Approximate values from a learned model (not first-principles results):

With ML-DFT-HSE06, we obtain for fluorine at the tellurium position in Rb2Te3 (Pnma) (remark: further charges may be stable) a (0/−) charge transition level above the VBM of 0.65 eV.
Calculations on an antimony self-interstitial in K3HoSb2 (P-3m1) with ML-DFT-HSE06 (remark: further charges may be stable; 4f levels left out) yield a (0/−) charge transition level above the VBM of 0.54 eV.
With ML-DFT-HSE06, we obtain for a magnesium vacancy in MgTeSe (Pmn21) (remark: further charges may be stable) a (0/−) charge transition level above the VBM of 0.34 eV.
With ML-DFT-HSE06, we obtain for nitrogen at the oxygen position in Ga2O3 (gallium sesquioxide) (R-3c) (remark: further charges may be stable) a (0/−) charge transition level above the VBM of 2.27 eV.
With ML-DD-RSH-CAM, we obtain for carbon at the arsenic position in ordered Te1.5Se1.5As2 (Pmma) (remark: further charges may be stable) a (0/−) charge transition level above the VBM of 0.01 eV.
With ML-r2SCAN+rVV10 with HSE06 band edges, we obtain for gadolinium at the tin position in Sn(NO3)2 (P21/c) (remark: further charges may be stable; 4f levels left out) a (0/−) charge transition level above the VBM of 2.92 eV.
With ML-r2SCAN with HSE06 band edges, we obtain for chromium at the scandium position in AgScSe2 (P-3m1) (remark: further charges may be stable) a (0/−) charge transition level above the VBM of 0.89 eV.
Calculations on a cesium vacancy in CsInSb4 (Pnma) with ML-DD-RSH-CAM (remark: further charges may be stable) yield a (0/−) charge transition level above the VBM of 0.01 eV.
Calculations on a fluorine antisite on the oxygen site in V2PO6F3 (Pbcm) with ML-r2SCAN+rVV10 with HSE06 band edges (remark: further charges may be stable) yield a (0/−) charge transition level above the VBM of 3.30 eV.
Calculations on O vacancy in RbBaSbO4 (Pnma) with ML-r2SCAN with HSE06 band edges (remark: further charges may be stable) yield a (0/−) charge transition level above the VBM of 4.42 eV.
With ML-DFT-HSE06, we obtain for tin at the arsenic position in SrGa2As2 (P2/m) (remark: further charges may be stable) a (0/−) charge transition level above the VBM of 0.01 eV.
Calculations on F vacancy in Li5Y4Si4O16F (I-4) with ML-r2SCAN with HSE06 band edges (remark: further charges may be stable) yield a (0/−) charge transition level above the VBM of 6.13 eV.
Calculations on a zinc vacancy in ordered ZnSi0.6Sn0.4As2 (I-42d) with ML-DFT-HSE06 (remark: further charges may be stable) yield a (0/−) charge transition level above the VBM of 0.13 eV.
With ML-DFT-HSE06, we obtain for fluorine at the oxygen position in Ge(SO3)2 (P21/c) (remark: further charges may be stable) a (0/−) charge transition level above the VBM of 4.28 eV.
With ML-DFT-HSE06, we obtain for chromium at the gallium position in ordered CuGaSe1.5S0.5 (C2) (remark: further charges may be stable) a (0/−) charge transition level above the VBM of 0.89 eV.
Calculations on silicon at the vanadium position in Mg3V2O8 (magnesium orthovanadate) (R-3m) with ML-r2SCAN with HSE06 band edges (remark: further charges may be stable) yield a (0/−) charge transition level above the VBM of 1.50 eV.